Estimated by a model fitted to DFT

Interstitial Pd diffusion in bulk 2H-WSe₂ (#194) (q = 0) was studied in ML-predicted hybrid DFT (HSE06), where its migration barrier equals 0.97 eV.

Interstitial As diffusion in 3C-SiC (#216) (q = +2) was studied in ML-estimated DFT (r2SCAN), where its migration barrier equals 2.54 eV.